Er$_9$Mn$_{10}$Ge$_{10}$ (Immm, No. 71)
functional: ML-r2SCAN
formation enthalpy: -0.67 eV/atom

monoclinic K₂ZrGeSe₄ (No. 10)
functional: ML-r2SCAN+rVV10
formation enthalpy: -1.25 eV/atom